Machine-learning estimates, not calculations

{"compound": "P-6m2 MoC(10-10) on P63/mcm Zr5Ge3(10-10)", "method": "estimated r²SCAN+rVV10", "work of interfacial separation [J/m^2]": 5.35}
{"compound": "Fm-3m Pd(100)/I-4 Zr₃Te(100) stack", "method": "estimated r²SCAN+rVV10", "work of interfacial separation [J/m^2]": 4.15}
{"compound": "Pnnm Pd2B(010) on P4/mmm PdHg(110)", "method": "estimated r²SCAN+rVV10", "work of interfacial separation [J/m^2]": 2.26}
{"compound": "Pm-3m TbMg(110)/P6₃/mmc Mg(0001) stack", "method": "estimated r²SCAN+rVV10", "work of interfacial separation [J/m^2]": 1.4}
{"compound": "Fd-3m LiZn(111)/R-3m RbNdSe₂(0001) stack", "method": "estimated r²SCAN+rVV10", "remark": "this method failed a lab check: work of separation", "work of interfacial separation [J/m^2]": 0.49}
{"compound": "I4/mmm Bi₂O₂Se(112)/R-3m AgScO₂(0001) stack", "method": "estimated r²SCAN+rVV10", "work of interfacial separation [J/m^2]": 1.55}
{"compound": "P4/mmm FeNi(100)/P-3m1 PtSe₂(0001) stack", "method": "estimated r²SCAN+rVV10", "work of interfacial separation [J/m^2]": 1.66}
{"compound": "Im-3m Na(110)/Fdd2 Sr₃As₄(010) stack", "method": "estimated r²SCAN+rVV10", "remark": "this method failed a lab check: work of separation", "work of interfacial separation [J/m^2]": 0.55}
{"compound": "Fm-3m LaSe(100)/P4₂/mnm SnO₂(101) stack", "method": "estimated r²SCAN+rVV10", "remark": "this method failed a lab check: work of separation", "work of interfacial separation [J/m^2]": 3.13}
{"compound": "P-3m1 SiTe₂(10-10)/P-3m1 Nd₂O₃(0001) stack", "method": "estimated r²SCAN+rVV10", "remark": "this method failed a lab check: work of separation", "work of interfacial separation [J/m^2]": 0.47}
{"compound": "Im-3m W(100)/R-3m RbLuS₂(10-11) stack", "method": "estimated r²SCAN+rVV10", "remark": "this method failed a lab check: work of separation", "work of interfacial separation [J/m^2]": 1.17}
{"compound": "P-3m1 Ta₂C(01-11)/Pbca ZnAs(010) stack", "method": "estimated r²SCAN+rVV10", "remark": "this method failed a lab check: work of separation", "work of interfacial separation [J/m^2]": 2.06}